compound; space group; system; theory; remark; result
GeS5Sr4; R-3m; -; ML-r2SCANh; -; estimated band gap 2.84 eV
Hf0.72Sr0.28O0.688N0.688 glass; -; -; ML-r2SCAN+rVV10; a learned potential made the glass; density 8.16 g/cm³
CuFeSn2O6; Immm; -; ML-r2SCAN+U and HSE06; -; static permittivity 14.4
PbSrF4 (lead strontium fluoride); R-3m; -; ML-HSE06; -; estimated band gap 6.01 eV
1L-BiOBr supported on NiTe2; -; -; ML-r2SCAN+rVV10; -; unrelaxed work of separation 0.24 J/m²
La2DyScSe6 (lanthanum dysprosium scandium selenide); P21/c; calculated at 300 K; ML-r2SCAN+rVV10; -; isotopically pure lattice thermal conductivity 1.23 W/(m K)
MgZn15Ta8N24 (magnesium zinc tantalum nitride); P1; -; ML-r2SCAN; -; estimated band gap 2.79 eV
Ir2VSi (iridium vanadium silicide); P4/mmm; neutral vanadium monovacancy, V-rich; ML-r2SCAN; -; defect formation energy 2.38 eV